Crystal, Symmetry, Functional, Density of states effective mass of holes [m0]
orthorhombic MgHf2S5, "Cmcm, No. 63", ML-r²SCAN, 1.27
ZnInGaS3Se, P1, ML-r2SCAN+rVV10, 1.78
monoclinic Sr2PdThO6, "P21/c, No. 14", ML-r²SCAN, 7.2
triclinic Si22H20InN6O10, "P-1, No. 2", ML-r2SCAN+rVV10, 5.8
AgNbO3, Pmc21, ML-r²SCAN, 7.3
Cs3AlF6, R-3, ML-r²SCAN, 28.2
LaScO3, C2/m, ML-r²SCAN, 4.4
orthorhombic Fr2SnSe3, "Cmcm, No. 63", ML-r2SCAN+rVV10, 3.51
K3CdF7, Cm, ML-r²SCAN, 11.6
monoclinic Sr2CeSbO6, "C2/m, No. 12", ML-r2SCAN+U, 26.4
monoclinic Na2Nb4O11, "Cc, No. 9", ML-r²SCAN, 6.7
Li7HfAg7PbO10, I4/mmm, ML-r²SCAN, 2.60
orthorhombic RuS2, "Pnnm, No. 58", ML-r²SCAN, 1.67
tetragonal Sr2LiNSe, "P4/mmm, No. 123", ML-r²SCAN, 1.78
monoclinic Cs2PdF6, "C2/m, No. 12", ML-r²SCAN, 20.8
triclinic Li2(OH)3Cl, "P-1, No. 2", ML-r²SCAN, 10.2
triclinic K2RuBr2ClF3, "P-1, No. 2", ML-r2SCAN+rVV10, 7.2
monoclinic CsGa3S5, "P21/c, No. 14", ML-r2SCAN+rVV10, 4.7
orthorhombic Na3Sr2SbO6, "Fddd, No. 70", ML-r²SCAN, 8.2
orthorhombic UO2Cl2, "Pnma, No. 62", ML-r²SCAN, 4.7
rhombohedral KAcSe2, "R-3m, No. 166", ML-r²SCAN, 3.55
monoclinic MgNiTi2O6, "C2/c, No. 15", ML-r2SCAN+U, 6.9
rhombohedral Fr2LiSc4InF18, "R-3m, No. 166", ML-r²SCAN, 18.6
orthorhombic C10H6OMo2, "P212121, No. 19", ML-r2SCAN+rVV10, 7.5
PbSrInWO6, C2/c, ML-r2SCAN+U, 4.8
rhombohedral BaSc2Se4, "R-3m, No. 166", ML-r2SCAN+rVV10, 0.75
trigonal Fr2RbBi2Cl9, "P321, No. 150", ML-r2SCAN+rVV10, 2.01
monoclinic ZnBP4O12, "C2/c, No. 15", ML-r2SCAN+U, 11.9
monoclinic Ba2P6O17, "P21, No. 4", ML-r²SCAN, 15.6
cubic Ba4Ta2S3N2O3, "P213, No. 198", ML-r²SCAN, 9.3
triclinic Na2Ag2NpTe4, "P-1, No. 2", ML-r2SCAN+rVV10, 1.83
triclinic Cu10Zn2Si4S13, "P-1, No. 2", ML-r²SCAN, 2.24